These calculated values have been blurred a little, so none is exact.

Next is the N<sub>O</sub>-V<sub>O</sub> complex in monoclinic zirconium dioxide (P2<sub>1</sub>/c, no. 14), where approximate DFT-HSE06 puts the metastable (2+/+) CTL below the CBM at 4.52 eV.
The approximate DFT-HSE06 prediction for the metastable (2−/3−) CTL below the CBM of the Lu<sub>Hf</sub>-Mg<sub>Hf</sub> complex in m-hafnia is about 4.8 eV.
Applied to the Hf<sub>Si</sub>-V<sub>Si</sub> complex in alpha-quartz silica (remark: the host may rearrange around Hf_Si–v_Si(-1); Hf_Si–v_Si can rearrange into a lower defect), approximate DFT-HSE06 gives the metastable (−/2−) CTL below the CBM as 1.73 eV.
Modelling the Mg<sub>Al</sub>-V<sub>La</sub> complex in rhombohedral LAO (remark: the host may rearrange around Mg_Al–v_La(0)) with approximate DFT-HSE06, one finds that the metastable (0/−) CTL below the CBM is about 4.29 eV.
Approximate DFT-HSE06 metastable (3−/4−) CTL below the CBM for the W<sub>Hf</sub>-O<sub>i</sub> complex in monoclinic ordered Hf<sub>0.5</sub>Zr<sub>0.5</sub>O<sub>2</sub> (Pc, no. 7, ordered mixed crystal): -0.68 eV.
The metastable (−/2−) CTL below the CBM that approximate DFT-HSE06 assigns to the Sr<sub>Hf</sub>-Ti<sub>Hf</sub> complex in monoclinic ordered Hf<sub>0.5</sub>Zr<sub>0.5</sub>O<sub>2</sub> (Pc, no. 7, ordered mixed crystal) is 3.79 eV.
In the case of the As<sub>N</sub>-Mg<sub>Ga</sub> complex in wurtzite gallium nitride (remark: As_N–Mg_Ga can rearrange into a lower defect), the metastable (2+/+) CTL below the CBM from approximate DFT-HSE06 is about 2.50 eV.
With the approximate DFT-HSE06 functional, the metastable (5+/4+) CTL below the CBM for the Si<sub>Hf</sub>-N<sub>i</sub> complex in m-hafnia works out to about 4.65 eV.
In the approximate DFT-HSE06 description of the Ba<sub>Hf</sub>-Y<sub>Hf</sub> complex in monoclinic hafnia (remark: Ba_Hf–Y_Hf(-1) has rearranged away from the named sites; the host may rearrange around Ba_Hf–Y_Hf(-1)), the metastable (−/2−) CTL below the CBM is 3.6 eV.
Result for the Al<sub>Zn</sub>-V<sub>Te</sub> complex in zinc-blende ZnTe (remark: the host may rearrange around Al_Zn–v_Te(0); Al_Zn–v_Te can rearrange into a lower defect), approximate DFT-HSE06 level, metastable (+/0) CTL below the CBM: 0.0 eV.
The entry for C<sub>N</sub> in 2H-aluminum nitride (remark: C_N(+4) may not be converged) records the approximate DFT-HSE06 metastable (4+/3+) CTL below the CBM as 5.44 eV.
